A machine-learned model estimated all of the following values to approximate the stated functional; they are not calculations or measurements. Some random noise has been added.

The predicted dopant segregation energy for an interstitial B atom at the junction of ZrSi2 and Si(110) (remark: an idealized interface), using surrogate r²SCAN, is -3.1 eV.
Here the segregation energy (dopant energy at the best interface site minus that inside the semiconductor) for the N-on-Si substitution at an interface site in the Ni2B (relaxed from COD 1511265)/Si(100) stack (remark: an idealized interface) is given by surrogate r²SCAN as about -2.80 eV.
The interface segregation energy (lowest-energy interface site minus semiconductor bulk site) for Y3Ge5 on Si(111) with Pt at an interstitial site at the interface (remark: an idealized interface), according to surrogate r²SCAN, is about -1.6 eV.
Our surrogate r²SCAN estimate of the bulk-to-interface transfer energy (dopant energy at the best interface site minus that in the semiconductor) for the Ag/Ge(100) interface with W at an interstitial site (remark: an idealized interface) is -1.8 eV.
The surrogate r²SCAN prediction for the interface segregation energy of the vanadium interstitial where Sn meets Ge(111) (remark: an idealized interface) is -2.8 eV.
Property: interfacial dopant segregation energy; system: Be on the Ge sublattice at the interface of Ge(100) with an overlayer of Sr (remark: an idealized interface); surrogate r²SCAN value: about -1.0 eV.
The dopant segregation energy (best interface site relative to the semiconductor interior, negative if the interface is preferred) obtained with surrogate r²SCAN for one F atom in an interstitial position placed at the Cr3Ge-on-SiGe(100) interface (remark: an idealized interface) is -1.62 eV.
The interfacial dopant segregation energy that surrogate r²SCAN assigns to one Co atom in an interstitial position at the buried interface of CrGe-covered Si(111) (remark: an idealized interface) is -2.08 eV.
